Task: estimate the ML-DFT-HSE06 result for monoclinic BaMo$_2$RuO$_9$(100) surface (space group P2$_1$, monoclinic) (from the bulk band edges).
Answer: ionization potential 7.4 eV

Q: What does ML-r²SCAN+rVV10 give for orthorhombic SrYAgTeS$_2$(010) surface (space group Cmcm, orthorhombic) (from the bulk band edges)?
A: The ionization potential is 3.0 eV.

Task: estimate the ML-DFT-HSE06 result for hexagonal Cs$_3$B$_6$H$_{12}$S$_4$Br(11$\bar{2}$0) surface (space group P6$_3$mc, hexagonal) (from the bulk band edges).
Answer: ionization potential 6.6 eV

Task: estimate the ML-DFT-HSE06 result for orthorhombic BaPtS$_2$(130) surface (space group Cmcm, orthorhombic) (from the bulk band edges).
Answer: ionization potential 4.6 eV

Q: What does ML-DFT-r2SCAN give for rhombohedral La$_3$InO$_6$(21$\bar{3}$4) surface (space group R$\bar{3}$, rhombohedral) (from the bulk band edges)?
A: The ionization potential is 4.8 eV.

Task: estimate the ML-DFT-HSE06 result for orthorhombic LiSnVO$_4$(100) surface (space group Imma, orthorhombic) (from the bulk band edges).
Answer: ionization potential 5.7 eV

Q: What does ML-DFT-HSE06 give for tetragonal Ni$_2$MnGeS$_4$(001) surface (space group I$\bar{4}$2m, tetragonal) (from the bulk band edges)?
A: The ionization potential is 6.1 eV.

Q: What does ML-DFT-HSE06 give for ZnSc$_2$S$_4$ thiospinel(111) surface (from the bulk band edges)?
A: The ionization potential is 5.2 eV.

Task: estimate the ML-DFT-r2SCAN result for the (11-23) surface of LiTaTeO6 (space group R3) (from the bulk band edges).
Answer: ionization potential 8.2 eV

Task: estimate the ML-DFT-HSE06 result for the (110) surface plane of monoclinic Zn(BF$_4$)$_2$ (zinc fluoroborate) (space group C2/m, monoclinic) (from the bulk band edges).
Answer: ionization potential 12.0 eV

Task: estimate the ML-DFT-HSE06 result for monoclinic Ca$_6$Bi$_2$AsP(010) surface (space group P2$_1$/c, monoclinic) (from the bulk band edges).
Answer: ionization potential 3.3 eV

Q: What does ML-DFT-r2SCAN give for double perovskite strontium zinc tungstate(010) surface (space group P2$_1$/c, monoclinic) (from the bulk band edges)?
A: The ionization potential is 6.7 eV.

Task: estimate the ML-DFT-r2SCAN result for the (10-11) surface of Sc3RhO6 (space group R-3) (from the bulk band edges).
Answer: ionization potential 5.1 eV

Task: estimate the ML-r²SCAN+rVV10 result for monoclinic SrV$_2$F$_{12}$(110) surface (space group C2, monoclinic) (from the bulk band edges).
Answer: ionization potential 10.5 eV

Task: estimate the ML-DFT-r2SCAN result for the (111) surface of Y3ScTe6 (space group Ia-3) (from the bulk band edges).
Answer: ionization potential 5.3 eV

Q: What does ML-DFT-r2SCAN give for the (001) surface plane of monoclinic CdNb$_2$O$_6$ (cadmium metaniobate) (space group C2/m, monoclinic) (from the bulk band edges)?
A: The ionization potential is 6.6 eV.